Neural-network predictions for possibly hypothetical materials.

Formula, Symmetry, System, Functional, Remark, Result
"AlRh/Al₂O₃, with 2 interfacial O atoms per nm²", -, -, ML-r²SCAN, a learned potential made the glass; this method failed a lab check, effective work function 4.6 eV
Rh (111) contact to monolayer WSi₂N₄, -, -, ML-r2SCAN+rVV10 with HSE06 band edges, this method failed a lab check, electron barrier 1.4 eV
Al26 As26 Te1 Zn1, #216, tellurium on the zinc site (Te_Zn), ML-r2SCAN with HSE06 band edges, further charges may be stable, transition level above valence band (0/-1) 1.7 eV
Br1 Li1, #225, -, ML-r²SCAN, without LO-TO splitting, highest zone-center phonon 182 cm-1
Ag1 Hg4 In2 Na1 Te8, #81, -, ML-HSE, -, predicted band gap 0.7 eV
Fe4 Si7, #116, -, ML-r²SCAN, -, shear modulus 126 GPa
MgCrB14, Imma, -, ML-r²SCAN, -, plasma frequency 1.6 eV
amorphous Zn87Hf13 oxide, -, -, ML-r2SCAN+rVV10, a learned potential made the glass, Young's modulus 96 GPa
two-layer WCoI₅, -, -, ML-r2SCAN+rVV10, this method failed a lab check, work of separation 0.23 J/m²
Hf1 Mn1 Si1, #62, "paired Mn-on-Si and Si-on-Mn antisites, charge: 0", ML-r²SCAN, -, energy to exchange two nearby atoms 2.8 eV
amorphous Co46Fe23B31, -, -, ML-r²SCAN, a learned potential made the glass; the modulus is about 15% above a fully relaxed glass's, Young's modulus 206 GPa
As2 Ca3 Pt7, #166, -, ML-r²SCAN, -, shear modulus 53 GPa
Sn in Mo at 550 K, -, -, ML-r²SCAN, -, free energy of segregation to grain boundaries -0.9 eV
Rh (100) contact to monolayer WSe₂, -, -, ML-r2SCAN+rVV10 with HSE06 band edges, this method failed a lab check, electron barrier 1.0 eV
LuInZr2O2, P63/mmc, "neutral O vacancy, O-rich", ML-r²SCAN, -, formation energy 6.1 eV
Ge1 I6 Rb4, #12, -, ML-r2SCAN+rVV10, -, electron effective mass 1.0 m_e